{"formula": "Ag2InBS4", "sg": "I-4", "case": "interstitial chlorine atom (Cl_i), at the allowed chemical potentials that minimize its formation energy", "xc": "ML-r²SCAN with HSE06 band edges", "remark": "further charges may be stable", "defect formation enthalpy with the Fermi energy at midgap [eV]": 2.38}
{"formula": "SnAs2O7", "sg": "C2/c", "case": "arsenic-site selenium (Se_As), at the allowed chemical potentials that minimize its formation energy", "xc": "ML-r²SCAN with HSE06 band edges", "remark": "further charges may be stable", "defect formation enthalpy with the Fermi energy at midgap [eV]": 0.56}
{"formula": "LaP7", "sg": "P21/c", "case": "As on P's site, in the growth that favours it most", "xc": "ML-r²SCAN with HSE06 band edges", "remark": "further charges may be stable", "defect formation enthalpy with the Fermi energy at midgap [eV]": 0.00}
{"formula": "Ba2Gd3Co4S8O4", "sg": "Pnma", "case": "sulfur-site phosphorus (P_S), at the allowed chemical potentials that minimize its formation energy", "xc": "ML-r²SCAN with HSE06 band edges", "remark": "further charges may be stable", "defect formation enthalpy with the Fermi energy at midgap [eV]": 1.69}
{"formula": "Cd2OS", "sg": "I-42d", "case": "sulfur self-interstitial (S_i), at the allowed chemical potentials that minimize its formation energy", "xc": "ML-r²SCAN with HSE06 band edges", "remark": "further charges may be stable", "defect formation enthalpy with the Fermi energy at midgap [eV]": 1.39}
{"formula": "Cs7AsTe2", "sg": "Cm", "case": "arsenic-site sulfur (S_As), at the allowed chemical potentials that minimize its formation energy", "xc": "ML-r²SCAN with HSE06 band edges", "remark": "further charges may be stable", "defect formation enthalpy with the Fermi energy at midgap [eV]": 0.06}
{"formula": "indium(III) borate", "sg": "R-3c", "case": "oxygen self-interstitial (O_i), at the allowed chemical potentials that minimize its formation energy", "xc": "ML-r²SCAN with HSE06 band edges", "remark": "further charges may be stable", "defect formation enthalpy with the Fermi energy at midgap [eV]": 3.81}
{"formula": "CdZn4Te4S", "sg": "Imm2", "case": "zinc-site aluminum (Al_Zn), at the allowed chemical potentials that minimize its formation energy", "xc": "ML-r²SCAN+rVV10 with HSE06 band edges", "remark": "further charges may be stable", "defect formation enthalpy with the Fermi energy at midgap [eV]": 0.32}
{"formula": "monocalcium gallate", "sg": "P21/c", "case": "gallium-site iron (Fe_Ga), at the allowed chemical potentials that minimize its formation energy", "xc": "ML-r²SCAN with HSE06 band edges", "remark": "further charges may be stable", "defect formation enthalpy with the Fermi energy at midgap [eV]": 0.37}
{"formula": "Ra5Si2N6", "sg": "P212121", "case": "radium-site iodine (I_Ra)", "xc": "an ML model of the study of a defect (r²SCAN, against HSE06's band edges, with one trapped carrier's self-interaction removed)", "remark": "further charges may be stable", "formation energy of the defect with the Fermi level at mid-gap, under growth conditions that favour it [eV]": 3.37}
{"formula": "Ca4GeN4", "sg": "P21/c", "case": "interstitial H", "xc": "an ML model of the study of a defect (r²SCAN, against HSE06's band edges, with one trapped carrier's self-interaction removed)", "remark": "further charges may be stable", "formation energy of the defect with the Fermi level at mid-gap, under growth conditions that favour it [eV]": 0.18}
{"formula": "NaCuS2", "sg": "Cmcm", "case": "sodium-site dysprosium (Dy_Na), at the allowed chemical potentials that minimize its formation energy", "xc": "ML-r²SCAN with HSE06 band edges", "remark": "further charges may be stable", "defect formation enthalpy with the Fermi energy at midgap [eV]": 1.36}